Estimates from a network trained on simulations

| Crystal | Method | Remark | W_sep (unrelaxed) [J/m2] |
|---|---|---|---|
| Ti3Ir/amorphous ZrO2, with 7 interfacial O atoms per nm² | ML-DFT (r2SCAN) | a learned potential made the glass | 3.91 |